Assume the ML-estimated band gap E_g of Ca₂Os₁.₆Ta₀.₄O₇ is 0.61 eV. Assume the ML-estimated band gap E_g of ZnSrGeS₄ is 2.3 eV. Assume the ML-estimated band gap E_g of NaMnV₀.₁₃Ge₁.₈₇O₆ [C2/c] is 2.3 eV. Assume the ML-estimated band gap E_g of Ti₂RbF₇ is 5.8 eV. Assume the ML-estimated band gap E_g of SnK₂O₂ is 2.9 eV. Assume the ML-estimated band gap E_g of RuH₁₂C₄Br₄Se₂ is 1.6 eV. Assume the ML-estimated band gap E_g of SnS₁.₈₆Se₀.₁₄ is 2.1 eV. Assume the ML-estimated band gap E_g of Na₃Mo₀.₂W₀.₈ClO₄ is 5.1 eV.